ML-estimated fundamental gap (Li$_2$Ga$_2$SiS$_6$): 4.21 eV
Regarding Na9InAs3Sb, its ML-estimated high-frequency dielectric constant is 5.5.